Calculated results with some random noise added

{"formula": "rutile GeO2", "case": "complex of a Ga_Ge substitution and a H interstitial", "xc": "approximate HSE06", "binding energy (positive if they attract) (Ga_Ge(-1) + H_i(+1) → Ga_Ge–H_i(0)) [eV]": 0.64}
{"formula": "alpha-Al2O3", "case": "Ca on Al's site next to Ca on Al's site", "xc": "approximate HSE06", "remark": "the host may rearrange around Ca_Al–Ca_Al(+2); the host may rearrange around Ca_Al–Ca_Al(+1)", "energy of the +2/+1 transition below the conduction band bottom [eV]": 8.37}